{"compound": "WSb2S", "space_group": "C2/m", "method": "ML-r²SCAN", "r.m.s. Fermi speed [×10⁵ m/s]": 6.66}
{"compound": "NiAuIn₂", "space_group": "Imm2", "method": "ML-r²SCAN", "r.m.s. Fermi speed [×10⁵ m/s]": 8.3}
{"compound": "Zr₂Ti₂Ru₄Au", "space_group": "P6₃/mmc", "method": "ML-r²SCAN", "r.m.s. Fermi speed [×10⁵ m/s]": 3.19}
{"compound": "Y₂Ni₄Al₅", "space_group": "Fmmm", "method": "ML-r²SCAN", "r.m.s. Fermi speed [×10⁵ m/s]": 4.19}